Values estimated by a neural network (not simulated directly):

Compound & Method & ρ [g/cm³] \\
\hline
amorphous Sb15Si8Te69Se8 & an ML model of a learned potential & 5.46 \\
amorphous Si37Te63 & an ML model of a learned potential & 4.16 \\
amorphous As17Ga12Si21S47Se3 & an ML model of a learned potential & 2.66 \\
amorphous Sb50Al50 oxide & an ML model of a learned potential & 3.99 \\
amorphous Sb42Si48Se10 & an ML model of a learned potential & 4.65 \\
amorphous Mg0.57Si0.35Ti0.08O1.005N0.283 & an ML model of a learned potential & 2.90 \\
amorphous As18Sb17S37Te28 & an ML model of a learned potential & 4.51 \\
amorphous Sb66Ta34 oxynitride with 18% N & an ML model of a learned potential & 5.81 \\
amorphous Si0.45Al0.42Ta0.13O1.15N0.47 & an ML model of a learned potential & 3.61 \\
amorphous 65.4SiO2–23.5La2O3–11.1TiO2 (mol%) & an ML model of a learned potential & 4.08 \\
amorphous Si17Ge7Te58Se18 & an ML model of a learned potential & 4.54 \\
amorphous 78.6SiO2–19.4MgO–2Y2O3 (mol%) & an ML model of a learned potential & 2.42 \\
amorphous Si44Al38La18 oxide & an ML model of a learned potential & 3.28 \\
amorphous Te22Si8Sb8Se62 & an ML model of a learned potential & 4.54 \\
amorphous Si68Sr16Y9Ti7 oxynitride with 23% N & an ML model of a learned potential & 3.18 \\
amorphous 74.7SiO2–14.9Ta2O5–10.3MgO (mol%) & an ML model of a learned potential & 3.60 \\